ML estimates:

KAgYb2F8 in Cmcm, orthorhombic
functional: ML-DFT-HSE06
estimated band gap: 4.02 eV

InSnBSe5 in P-1, triclinic
functional: ML-DFT-HSE06
estimated band gap: 0.86 eV